According to ML-DFT (r2SCAN), Ca₂La₂Y₅ZnGa (space group Pmma) has a real relative permittivity (n² − k²) at 633 nm of -5.5.
According to ML-DFT (r2SCAN), SrLaPd₄Sn₂ (space group P6̄m2) has a real relative permittivity (n² − k²) at 633 nm of -1.9.
According to ML-DFT (r2SCAN), Y₉In₃C₂ (space group P3̄m1) has a real relative permittivity (n² − k²) at 633 nm of 3.1.
According to ML-DFT (r2SCAN), SrYSi₂Pd₃Rh (space group Imm2) has a real relative permittivity (n² − k²) at 633 nm of -2.6.
According to ML-r2SCAN+rVV10, Ca₂Pd₂Bi (space group C2/c) has a real relative permittivity (n² − k²) at 633 nm of 0.7.
At the ML-DFT (r2SCAN) level, Zn₃Fe₂Cu₇₅ (space group C2/m) shows a real relative permittivity (n² − k²) at 633 nm of -13.9.
At the ML-r2SCAN+rVV10 level, BaMg₃Pt (space group I4mm) shows a real relative permittivity (n² − k²) at 633 nm of -10.7.
At the ML-DFT (r2SCAN) level, CaZrPt₂Al (space group I4̄m2) shows a real relative permittivity (n² − k²) at 633 nm of 1.6.
At the ML-DFT (r2SCAN) level, Sr₃In₄ (space group Immm) shows a real relative permittivity (n² − k²) at 633 nm of -4.2.
At the ML-DFT (r2SCAN) level, V₃CoAu (space group C2/m) shows a real relative permittivity (n² − k²) at 633 nm of 2.9.
At the ML-DFT (r2SCAN) level, Ru₃CuAu₂ (space group P3̄m1) shows a real relative permittivity (n² − k²) at 633 nm of -19.7.
According to ML-DFT (r2SCAN), NiRhGa₂ (space group Cmcm) has a real relative permittivity (n² − k²) at 633 nm of -1.3.